Machine-learning estimates for possibly hypothetical materials (not calculations):

crystal  theory  remark  formation energy [eV atom⁻¹]
glassy Co-Ti-B-Fe (20 at.% Ti, 12 at.% B and 9 at.% Fe, balance Co)  ML-DFT-r2SCAN  a learned potential made the glass  -0.1
amorphous Ge22S33Mg28Se17  ML-r2SCAN+rVV10  a learned potential made the glass  -0.8
ITO glass (Sn:In = 66:34)  ML-r2SCAN+rVV10  a learned potential made the glass  -1.8
S-Se-Ge glass (35 at.% Se and 15 at.% Ge, balance S)  ML-r2SCAN+rVV10  a learned potential made the glass  -0.1
glassy CuAl (atomic ratio Cu:Al = 60:40)  ML-DFT-r2SCAN  a learned potential made the glass  -0.1
glassy In-Ge-Sn (35 at.% Ge and 23 at.% Sn, balance In)  ML-r2SCAN+rVV10  a learned potential made the glass  0.1
silicon boron aluminum oxide glass (B/(Si+B+Al) = 0.31, Al/(Si+B+Al) = 0.28)  ML-r2SCAN+rVV10  a learned potential made the glass  -2.9
amorphous Zn67K20P13 oxide  ML-r2SCAN+rVV10  a learned potential made the glass  -1.9